# Values estimated by a neural network for possibly hypothetical materials (not simulated directly)

We ran ML-DFT (PBEsol) on a (001) slab of B3Cd2Ti2 [Cmcm] and found that its surface energy is 0.79 J/m2.
We ran ML-r2SCAN meta-GGA on a (110) slab of Hf3Pt4Ti [Im-3m] and found that its surface energy is 1.47 J/m2.
We ran ML-r2SCAN meta-GGA on a (210) slab of cubic perovskite O3PaRb and found that its surface energy is 1.06 J/m2.
We ran ML-r2SCAN meta-GGA on a (101) slab of CoHf2Si4 [Cmcm] and found that its surface energy is 1.91 J/m2.